# Surrogate-model predictions (not first-principles results)

formula	symmetry	system	functional	remark	result
PdRh₂Zn	Ama2, No. 40	-	ML-r²SCAN	-	modulus of elasticity in shear 74 GPa
Co₃₃Si₄₂B₁₃P₁₂ glass	-	-	ML-r²SCAN	a learned potential made the glass; the modulus is about 15% above a fully relaxed glass's	Young's modulus of elasticity 155 GPa
Si₁₃As₅₀Sb₂₈Te₉ glass	-	-	an ML model of a learned potential	-	density 5.1 g/cm3
GdSi₂/6H-SiC(000-1) interface	-	-	ML-r2SCAN with HSE06 band edges	this method failed a lab check; 4f levels left out	Schottky barrier to the conduction band 2.3 eV
C₁₇H₁₂N₂	P-1, No. 2	C_N	ML-DD-RSH-CAM	further charges may be stable	charge-state transition level (+1/0) referenced to the VBM 0.8 eV
TmPtSb	F-43m, No. 216	N_Sb	ML-HSE	further charges may be stable; 4f levels left out	charge-state transition level (0/−1) referenced to the VBM 0.2 eV
OSc4Te3	I4/mmm	-	ML-GGA-PBEsol	-	modulus of elasticity in shear 33 GPa
CsK₂TeF	Pna2₁, No. 33	(112) surface plane	ML-r²SCAN	-	surface energy per unit area 0.3 J m-2
Rb₁₀MgSb₂O₈F₆	Amm2, No. 38	-	ML-r²SCAN	-	bulk elastic modulus 38 GPa
orthorhombic perovskite-type NaTaO₃(120) with a Sn(100) overlayer	-	-	ML-r2SCAN+rVV10	this method failed a lab check	separation work 0.4 J m-2
RuW in contact with Al₂O₃	-	-	ML-r²SCAN	a learned potential made the glass	unrelaxed Wad 2.0 J m-2
Ti₅Nb	Cmmm, No. 65	-	ML-r²SCAN	-	bulk elastic modulus 114 GPa